Estimated by a model fitted to DFT

Pt(001) coating on Ni2Si(100) (Co2Si structure) by surrogate r2SCAN+rVV10 (remark: this method has passed no lab check, and failed one on pairs that react) => work of separation 4.13 J/m²
Nb2GaC(0001)/NaF(100) interface by surrogate r2SCAN+rVV10 (remark: this method failed a lab check: work of separation) => work of separation 0.38 J/m²
KMgF3(100)/Cu2CdGeSe4(001) interface by surrogate r2SCAN+rVV10 => work of separation 0.41 J/m²
Fd-3m NdPt2(111) on I4/mmm ZrAl3(001) by surrogate r2SCAN+rVV10 => work of separation 3.35 J/m²
InGaSb2(112) [zincblende (110)]/OsAl2(101) interface by surrogate r2SCAN+rVV10 => work of separation 1.92 J/m²
Ir(111) on Mo-ended Mo2B(001) (CuAl2 structure) by surrogate r2SCAN+rVV10 (remark: this method has passed no lab check, and failed one on pairs that react) => work of separation 5.82 J/m²
P6222 NbGe2(10-10) on Fm-3m Rb2PtCl6(110) by surrogate r2SCAN+rVV10 (remark: this method failed a lab check: work of separation) => work of separation 1.47 J/m²
MnGa(001)/Co2MnAl(100) interface by surrogate r2SCAN+rVV10 => work of separation 4.92 J/m²
fcc Co(110)/HfW2(110) interface by surrogate r2SCAN+rVV10 => work of separation 5.13 J/m²
ErMg(110)/InNbO4(110) interface by surrogate r2SCAN+rVV10 (remark: this method failed a lab check: work of separation) => work of separation 3.24 J/m²
Hf(0001) on Ga-ended Ti2GaC(0001) (211 MAX structure) by surrogate r2SCAN+rVV10 (remark: this method has passed no lab check, and failed one on pairs that react) => work of separation 3.85 J/m²
Ir3Si(001)/Nb2AlC(0001) interface by surrogate r2SCAN+rVV10 => work of separation 6.74 J/m²